Learned estimates of DFT results for materials that may not exist:

At the ML-DFT (r2SCAN) level, Mg3Nb on amorphous SiO2 (remark: a learned potential made the glass) shows a work of separation with slabs frozen at the interface geometry of 1.14 J/m^2. According to ML-DFT (r2SCAN), the Ni₃La–a-HfO₂ interface, interfacial oxygen 7 nm⁻² (remark: a learned potential made the glass) has a work of separation with slabs frozen at the interface geometry of 3.14 J/m^2. At the ML-DFT (r2SCAN) level, the crystalline Hf₃ZrC₄–a-Al₂O₃ interface (remark: a learned potential made the glass) shows a work of separation with slabs frozen at the interface geometry of 1.49 J/m^2. According to ML-DFT (r2SCAN), the Os₃Ta–a-ZrO₂ interface, interfacial oxygen 7 nm⁻² (remark: a learned potential made the glass) has a work of separation with slabs frozen at the interface geometry of 2.83 J/m^2. According to ML-DFT (r2SCAN), the NbAg–a-ZrO₂ interface (remark: a learned potential made the glass) has a work of separation with slabs frozen at the interface geometry of 0.94 J/m^2. According to ML-DFT (r2SCAN), the In₃Cu–a-HfO₂ interface, interfacial oxygen 2 nm⁻² (remark: a learned potential made the glass) has a work of separation with slabs frozen at the interface geometry of 1.55 J/m^2. At the ML-DFT (r2SCAN) level, the Y₃Zn–a-ZrO₂ interface, interfacial oxygen 2 nm⁻² (remark: a learned potential made the glass) shows a work of separation with slabs frozen at the interface geometry of 4.65 J/m^2. According to ML-DFT (r2SCAN), crystalline Mo3Ta on amorphous ZrO2 with 4.5 O/nm² between them (remark: a learned potential made the glass) has a work of separation with slabs frozen at the interface geometry of 3.11 J/m^2. According to ML-DFT (r2SCAN), the BeTi–a-HfO₂ interface (remark: a learned potential made the glass) has a work of separation with slabs frozen at the interface geometry of 3.90 J/m^2. According to ML-DFT (r2SCAN), largely disordered Sc3Pt on amorphous HfO2 (remark: a learned potential made the glass) has a work of separation with slabs frozen at the interface geometry of 4.28 J/m^2. At the ML-DFT (r2SCAN) level, the BiCr–a-SiO₂ interface (remark: a learned potential made the glass) shows a work of separation with slabs frozen at the interface geometry of 0.04 J/m^2. At the ML-DFT (r2SCAN) level, WMo on amorphous SiO2 (remark: a learned potential made the glass) shows a work of separation with slabs frozen at the interface geometry of 1.85 J/m^2.